Estimates, from a fitted model

# ML-estimated bandgap [eV]; ML-estimated thermal conductivity [W/(m K)]
K9LaTe6 | 2.5 0.88
RbTa5.92Zr0.08PbCl18 | 1.2 1.30
Tl2SeBr6 | 2.0 0.472
BaSiAg2S4 | 2.4 0.54
Rb3Ce3Cd4TeSe9 | 2.1 0.83
Dy0.59Lu0.41VO4 | 3.6 6.6
Cl6Cs1.8NaRb0.2V | 2.6 0.81
RbTb2CuS4 | 2.0 1.44
Ba3Ta2S0.9Se8.1 | 1.4 0.491
Er5As2O9F3 | 4.4 1.82
Sr0.97Ca0.03Be2Si2O7 | 7.8 3.67
Tl2PrO3 | 2.1 1.28
HfTe0.29S1.71 (P-3m1) | 1.1 3.69
ErBiW2O8.85Se0.15 | 3.0 1.48
CdNa0.08K1.92O2 | 2.8 2.05
RbCd4Al5Te12 | 2.2 0.79
Ge0.59Pb0.41Te | 0.47 0.75
Bi2Te2.91Sn0.09 (R-3m) | 0.21 1.09
Cs9Na3As4 | 0.78 0.428
MnBr1.99F0.01 (Pa-3) | 5.1 1.76
Cs2SiAg3Cl2F7 | 4.2 0.396
Ba0.89Sn0.11S | 2.9 1.04
CsIn0.24W1.76O6 | 3.5 1.57
RbBr0.9Cl0.1 | 7.0 1.89
C45.97Ge0.03H32 | 2.6 5.5
F3Fe0.2Ga0.8 | 4.8 4.21
CsAl5S8 | 4.0 1.63
Dy3GaSe6 | 2.0 1.04
Nd0.96Y0.04FeO3 (Pnma) | 2.1 4.89
CuFe0.92Ge0.08O2 | 1.4 5.6
TlAs2F7 | 5.0 0.77
Na0.4Li0.6Cl | 8.6 2.63